Estimated by a model fitted to DFT

Q: What does ML-predicted r2SCAN+rVV10 give for La2TiO5(001) with a LiBr(110) overlayer?
A: The work per unit area to separate the interface into two free surfaces is 0.94 J/m².

Task: estimate the ML-predicted r2SCAN+rVV10 result for RbLaSe2(10-14) with a NiTe2(0001) overlayer (remark: this method failed a lab check: work of separation).
Answer: work per unit area to separate the interface into two free surfaces 0.38 J/m²

Q: What does ML-predicted r2SCAN+rVV10 give for Ni(111) with a TiB2(0001) overlayer?
A: The work per unit area to separate the interface into two free surfaces is 5.81 J/m².

Q: What does ML-predicted r2SCAN+rVV10 give for CuZn(110) in contact with OsB2(210) (remark: this method has passed no lab check, and failed one on pairs that react)?
A: The reversible work per unit area to separate the interface into two free surfaces is 2.91 J/m².

Q: What does ML-predicted r2SCAN+rVV10 give for MoP2(010) with a TaGe2(10-11) overlayer?
A: The work per unit area to separate the interface into two free surfaces is 1.97 J/m².

Task: estimate the ML-predicted r2SCAN+rVV10 result for LaPd3(110) with a Nb6C5(110) overlayer.
Answer: work per unit area to separate the interface into two free surfaces 3.26 J/m²

Q: What does ML-predicted r2SCAN+rVV10 give for Au(001) in contact with YAlO3(010) (remark: this method failed a lab check: a work of adhesion's change between two substrates)?
A: The reversible work per unit area to separate the interface into two free surfaces is 1.57 J/m².

Task: estimate the ML-predicted r2SCAN+rVV10 result for Mg(0001) in contact with Sr-terminated SrSnO3(010) (remark: this method failed a lab check: a work of adhesion's change between two substrates).
Answer: reversible work per unit area to separate the interface into two free surfaces 0.81 J/m²